Estimates from a network trained on simulations for known or invented materials (not simulated directly).

ML-r2SCAN+rVV10 run on K3MgBiCN2 (space group P3m1) finished: bulk modulus K = 26.2 GPa
ML-DFT-r2SCAN run on GePdSn (space group F-43m) finished: bulk modulus K = 99 GPa
ML-DFT-r2SCAN run on Ba5MoN4 (space group P4/nbm) finished: bulk modulus K = 27.9 GPa
ML-r2SCAN+rVV10 run on ordered CsSn0.5Si0.5Te2 (space group P2_1/c) finished: bulk modulus K = 13.9 GPa
ML-r2SCAN+rVV10 run on CaGa2In (space group Cmcm) finished: bulk modulus K = 52 GPa
ML-r2SCAN+U run on Cs3MnO3 (space group P-1) finished: bulk modulus K = 29.1 GPa
ML-DFT-r2SCAN run on scheelite-type sodium bismuth double tungstate (space group I-4) finished: bulk modulus K = 80 GPa
ML-r2SCAN+rVV10 run on ordered Mg1.75Zn0.25GeS4 (space group I-4) finished: bulk modulus K = 44.2 GPa